# Machine-learning estimates for materials that may not exist (not calculations)

formula	space group	case	functional	remark	result
As2Li3PS3	Pca2_1	-	ML-GW (G0W0 from HSE06)	-	predicted band-gap energy 2.67 eV
Mg3Al3NbSi2O14	P321	Bi on Si's site, in the growth that favours it most	ML-r²SCAN with HSE06 band edges	further charges may be stable	formation energy ΔEf with the Fermi level at the center of the bandgap 2.55 eV
film of AuPb2 on AlGaN2 (0001)	-	-	ML-r²SCAN with HSE06 band edges	this method failed a lab check	Ec − EF at the interface 1.42 eV
non-crystalline 42.2MgO–20.5Y2O3–37.3SiO2 (mol%)	-	-	ML-r²SCAN	a learned potential made the glass	energy of formation -3.26 eV/atom
CdSc2O4 (cadmium scandium oxide)	Cmcm	-	ML-r²SCAN+U	without LO-TO splitting	highest phonon wavenumber at q = 0 (without LO–TO splitting) 663 cm⁻¹
MoCoIr2 intermetallic	Cmcm	(010) surface	ML-BEEF-vdW, on RPBE's structures	-	energy of adsorption Ead of hydrogen at the BEEF-vdW level -0.42 eV
film of NiP3 on 3C-SiC (100)	-	-	ML-r²SCAN with HSE06 band edges	this method failed a lab check	Ec − EF at the interface 0.17 eV
non-crystalline 61.7Ta2O5–12.2B2O3–26.1SiO2 (mol%)	-	-	ML-r²SCAN+rVV10	a learned potential made the glass	formation energy E_f -2.94 eV/atom
Dy2Se2Te	R3	-	ML-rev-vdW-DF2	-	formation energy per atom -1.78 eV/atom
Ti6VC4 (titanium vanadium carbide)	Cmcm	one vanadium and one titanium atom with their lattice sites swapped, charge: 0	ML-r²SCAN	-	E_f (close antisite pair) 0.44 eV
ZnHfO3 (zinc hafnium oxide)	R-3c	H-on-O substitution	ML-HSE06	further charges may be stable	(0/-) thermodynamic transition level above the valence band edge 4.63 eV
Ag5Ge8H2N5O9	P-1	-	ML-HSE06	-	predicted band-gap energy 2.54 eV
Gd2Y3Sc27O48	R-3	-	ML-r²SCAN	-	low-frequency dielectric constant 18.4
AuTa6Se8	R-3	-	ML-r²SCAN	-	formation energy per atom -0.71 eV/atom
CrH6Mo2N6	P6_3/mcm	-	ML-r²SCAN+rVV10	-	effective mass of a hole (m*h) 1.49 m_e
Ni5Ga4Al intermetallic	P4/mmm	-	ML-r²SCAN	-	plasma frequency ωp 6.80 eV